Estimates, from a fitted model

compound | ML-estimated a-axis lattice constant [Å]
Ca0.74La0.26Fe0.702Pd0.298As2 (I4/mmm): 5.084
scandium neodymium iodide (Sc0.97Nd0.03I3) (R-3): 7.92
double perovskite NbErBa2O6: 8.21
Al-Ga compound AlGa (P63/mmc): 4.497
europium aluminum antimonide (EuAl4Sb12) (Im-3): 9.22
InSbP2 (Fm-3m): 6.49
ISnAs (P4/nmm): 4.961
lead molybdenum tungsten oxide (PbMo0.7W0.3O4) (I41/a): 5.521
Rb3FeO6H6 (R-3c): 8.78
cobalt nickel nitride (Co2NiN) (Fm-3m): 4.483
thallium iridium chloride (Tl2IrCl6) (Fm-3m): 9.84
cadmium manganese selenide (Cd0.5Mn0.5Se) (P63mc): 4.440
anti-Th3P4-type Gd4Bi3: 9.64
samarium tin germanide (Sm2SnGe2) (P4/mbm): 7.73
titanium cobalt hydride (Ti3CoH3) (Pm-3n): 7.01
holmium iron tin germanide (Ho2FeSn4Ge2) (I4/mmm): 5.615